Estimates, from a fitted model

For each compound: ML-estimated lattice parameter c [Å]; ML-estimated total thermal conductivity [W/(m K)]; ML-estimated formation enthalpy [eV/atom]; ML-estimated melting temperature T_m [K]; ML-estimated bulk modulus K [gigapascals]
Yb3Ni0.2Pt3.8 (R-3) 6.96 11.7 -1.07 1792 140
Pt2Co10Er (I4/mmm) 6.34 18.3 -0.17 1619 175
Ir2As (P-62m) 3.987 17.5 -0.14 1769 254
Rh2CaGe2 (I4/mmm) 10.63 36.2 -0.81 1725 105
EuCo9P4 (I4/mcm) 6.34 3.05 -0.57 1523 165
Tl1.6Cu3.4Ba2Ca3O11 (P4/mmm) 18.85 2.26 -1.94 1576 104
Yb4Cl6F (P63mc) 7.96 1.16 -2.80 1161 42.3
NaSi18Fe14O40 (P-6m2) 10.45 3.81 -2.47 1481 108